Estimates, from a fitted model

# ML-estimated formation energy [eV/atom]; ML-estimated Debye temperature [K]; ML-estimated volume per atom V₀ [Å³]; ML-estimated highest phonon frequency [cm-1]
Zr3Pd4 = -0.76, 217, 17.78, 229
Zr5Ag4O12 = -2.70, 381, 13.62, 716
YNi2Ge2 = -0.70, 349, 16.02, 271
ZnH2I2O7 = -0.76, 252, 13.00, 1674
SrTaN2 = -1.50, 467, 13.26, 620
Cs5HfFe3I12Cl6 = -1.30, 118, 37.5, 270
potassium hexachlorohafnate = -2.27, 179, 27.8, 330
Mn3Ag4 = 0.03, 257, 16.90, 214